# Estimates from a network trained on simulations for real and hypothetical materials

Within ML-DFT (r2SCAN), Au4GeOs3 in R-3m is found to have a reflectance at a wavelength of 550 nm of 61 %. LaRu2(100) on a TlI(010) substrate was studied in ML-r2SCAN+rVV10 with HSE06 band edges (remark: this method failed a lab check), where its barrier height ΦBp equals 1.7 eV. Within ML-DFT-PBEsol, N4ZnZr3 in Pm-3m is found to have a density of states at the Fermi energy of 0.21 per eV per atom. BiF4Rb in I41/a was studied in ML-DFT (r2SCAN), where its formation energy per atom including spin-orbit coupling equals -2.7 eV atom⁻¹. Within ML-r2SCAN+rVV10 and r2SCAN, GeSe4Tl2Zn in I-42m is found to have a sum of IR intensities of 1508 km/mol. Al2In9RuSc9 in I-4 was studied in ML-DFT (r2SCAN), where its imaginary part of the interband dielectric function at 1 eV equals 41. B2H2In2K2O18P4 in P-1 was studied in ML-DFT (r2SCAN), where its modulus of elasticity equals 83 GPa. LaPd8Th3 in R3m was studied in ML-DFT (r2SCAN), where its reflectance at a wavelength of 450 nm equals 50 %. O2Ru3S2 in R-3m was studied in ML-r2SCAN+rVV10, where its crystallographic density Dx equals 7.1 g/cc. Within ML-DFT (r2SCAN), Ca2Ga3GePd4 in P-4m2 is found to have a wavelength of the dip in R(λ) of 476 nm. Within ML-DFT (r2SCAN), CaMoO4 in P-1 is found to have a Debye temperature TD of 391 K. BiBr6LiNa2 in R3 was studied in ML-r2SCAN+rVV10, where its electron effective mass for density of states calculations equals 3 m0.